Estimated by a model fitted to DFT

Crystal & Method & Remark & W_sep [J/m^2] \\
\hline
La(111) on ZrO2(−111) (baddeleyite structure) & surrogate r2SCAN+rVV10 & this method failed a lab check: a work of adhesion's change between two substrates & 1.54 \\
KN₃(001) (I4/mcm) with an IrO₂(110) (P4₂/mnm) overlayer & surrogate r2SCAN+rVV10 & this method failed a lab check: work of separation & 1.45 \\
film of Ni(111) on Sr-terminated cubic perovskite-type SrMoO₃(001) & surrogate r2SCAN+rVV10 & this method has passed no lab check, and failed one on pairs that react & 1.51 \\
PbS(110) (Fm3̄m) with a TaN(101̄0) (P6̄m2) overlayer & surrogate r2SCAN+rVV10 & this method failed a lab check: work of separation & 0.71 \\
film of Ba(110) on Hf-terminated aluminium diboride-type HfB₂(0001) & surrogate r2SCAN+rVV10 & this method has passed no lab check, and failed one on pairs that react & 1.8 \\
ZnSiN₂(010) (Pna2₁) with an YAg(110) (Pm3̄m) overlayer & surrogate r2SCAN+rVV10 & this method failed a lab check: work of separation & 2.23 \\
Sr₂PdO₃(001) (Immm) with a Tb(0001) (P6₃/mmc) overlayer & surrogate r2SCAN+rVV10 & this method failed a lab check: work of separation & 1.86 \\
PtSn(101̄0) (P6₃/mmc) with an Ir(110) (Fm3̄m) overlayer & surrogate r2SCAN+rVV10 & - & 3.21 \\
P6/mmm ZrB2(0001) on I4/mmm Sr2TiO4(001) & surrogate r2SCAN+rVV10 & this method failed a lab check: work of separation & 1.11 \\
NbGa₃(001) (I4/mmm) with a SrRuO₃(100) (Pnma) overlayer & surrogate r2SCAN+rVV10 & - & 2.49 \\
TlI(111) (Cmcm) with a K₂S(111) (Fm3̄m) overlayer & surrogate r2SCAN+rVV10 & - & 0.34 \\
Pnma BaCl2(001) on Cmc21 Si2N2O(110) & surrogate r2SCAN+rVV10 & - & 0.72 \\
Im-3m K(100) on Pnma Pd3B(001) & surrogate r2SCAN+rVV10 & - & 1.43 \\
Pnma IrSi(101) on Pm-3m TbHg(110) & surrogate r2SCAN+rVV10 & - & 2.83 \\
RuB₂(110) (Pmmn) with a HfIr₃(100) (Pm3̄m) overlayer & surrogate r2SCAN+rVV10 & - & 5.07 \\
Pnnm CrB4(101) on I41/a SrZnF4(001) & surrogate r2SCAN+rVV10 & this method failed a lab check: work of separation & 0.9 \\